Estimates for ideal, clean interfaces

When P-3m1 SiTe2(10-10) on P63/mmc NbSe2(0001) is calculated with ML-predicted r2SCAN+rVV10, the work of separation is 0.26 J/m².
We ran ML-predicted r2SCAN+rVV10 on the Ni5Ge3(100)/BiPO4(10-10) interface (remark: this method failed a lab check: work of separation) and found that its work of separation is 1.31 J/m².
When R-3m PdCoO2(01-12) on R-3m B6As(10-11) is calculated with ML-predicted r2SCAN+rVV10 (remark: this method failed a lab check: work of separation), the work of separation is 2.36 J/m².
When the InS(010)/Cu2HgSiS4(010) interface is calculated with ML-predicted r2SCAN+rVV10, the work of separation is 0.38 J/m².
When the ScPt3(100)/MgAl2O4(100) interface is calculated with ML-predicted r2SCAN+rVV10 (remark: this method failed a lab check: work of separation), the work of separation is 2.71 J/m².
We ran ML-predicted r2SCAN+rVV10 on F-43m ZnSe(111)A on Fm-3m SrF2(111) and found that its work of separation is 0.63 J/m².
We ran ML-predicted r2SCAN+rVV10 on P4/nmm InBi(102) on Im-3m W(110) and found that its work of separation is 2.48 J/m².
We ran ML-predicted r2SCAN+rVV10 on the ZrSi(010)/RhSi(110) interface and found that its work of separation is 2.52 J/m².
When the Bi2Te2Se(0001)/KBrO3(11-20) interface is calculated with ML-predicted r2SCAN+rVV10, the work of separation is 0.22 J/m².
When the Si3Ge(112) [diamond structure (110)]/YNiBi(110) interface is calculated with ML-predicted r2SCAN+rVV10, the work of separation is 1.96 J/m².
We ran ML-predicted r2SCAN+rVV10 on the IrSi(101)/InOF(101) interface (remark: this method failed a lab check: work of separation) and found that its work of separation is 1.14 J/m².
We ran ML-predicted r2SCAN+rVV10 on the ZrNi3(10-11)/AlTaO4(010) interface (remark: this method failed a lab check: work of separation) and found that its work of separation is 2.32 J/m².
When the ZrTe5(010)/Ba2NF(0001) interface is calculated with ML-predicted r2SCAN+rVV10 (remark: this method failed a lab check: work of separation), the work of separation is 0.51 J/m².
We ran ML-predicted r2SCAN+rVV10 on the cubic CdS(110)/K2Te(110) interface and found that its work of separation is 0.63 J/m².
When the NbTe4(100)/KAs(001) interface is calculated with ML-predicted r2SCAN+rVV10 (remark: this method failed a lab check: work of separation), the work of separation is 0.6 J/m².
We ran ML-predicted r2SCAN+rVV10 on I4/mmm In(101) on P-3m1 La2O2Se(0001) (remark: this method failed a lab check: work of separation) and found that its work of separation is 0.61 J/m².
We ran ML-predicted r2SCAN+rVV10 on the TaB(010)/NaI(100) interface (remark: this method failed a lab check: work of separation) and found that its work of separation is 0.8 J/m².
We ran ML-predicted r2SCAN+rVV10 on P63/mmc La(0001) on P-6m2 TaN(10-11) and found that its work of separation is 2.88 J/m².
When the PtSn(10-10)/rhombohedral BaTiO3(11-20) interface is calculated with ML-predicted r2SCAN+rVV10 (remark: this method failed a lab check: work of separation), the work of separation is 1.05 J/m².
When CuPd(110)/NaF(110) (rock salt structure) is calculated with ML-predicted r2SCAN+rVV10 (remark: this method failed a lab check: a work of adhesion's change between two substrates), the work of separation is 0.66 J/m².
We ran ML-predicted r2SCAN+rVV10 on the SrZnF4(001)/Ag2O3(010) interface and found that its work of separation is 1.15 J/m².
When Al3Sc(111)/Si2N2O(110) (sinoite structure) is calculated with ML-predicted r2SCAN+rVV10 (remark: this method failed its lab check), the work of separation is 1.88 J/m².
When P4/mmm FePt(001) on R-3c Ni3C(11-23) is calculated with ML-predicted r2SCAN+rVV10, the work of separation is 4.56 J/m².
When the Nb3Te4(10-10)/ScGe(010) interface is calculated with ML-predicted r2SCAN+rVV10, the work of separation is 1.25 J/m².
When Cmcm ZrSi2(010) on Immm Nb3B4(001) is calculated with ML-predicted r2SCAN+rVV10, the work of separation is 4.29 J/m².
When the TaN(10-10) (P-62m)/Ti(10-10) interface is calculated with ML-predicted r2SCAN+rVV10, the work of separation is 5.68 J/m².
When the Nb3Al2C(110)/Ti3InN(110) interface is calculated with ML-predicted r2SCAN+rVV10, the work of separation is 4.5 J/m².
When I4/mcm Ta2Si(211) on Pm-3m PaIr3(111) is calculated with ML-predicted r2SCAN+rVV10, the work of separation is 4.42 J/m².
We ran ML-predicted r2SCAN+rVV10 on Pnma Ni3B(001) on P63/mmc Mg(10-10) and found that its work of separation is 3.68 J/m².
We ran ML-predicted r2SCAN+rVV10 on I-43d Y2C3(110) on P213 PdGa(100) and found that its work of separation is 2.3 J/m².
We ran ML-predicted r2SCAN+rVV10 on the Yb(111)/ScRh3(111) interface and found that its work of separation is 3.02 J/m².
We ran ML-predicted r2SCAN+rVV10 on the AlB2-type YSi2(10-10)/CuAu3(100) interface and found that its work of separation is 3.27 J/m².